Estimated by a model fitted to DFT

{"compound": "bixbyite In₂O₃", "space_group": "Ia3̄, #206", "system": "Br interstitial migration, charge state +3", "method": "ML-predicted DFT-r2SCAN", "migration barrier [eV]": 1.49}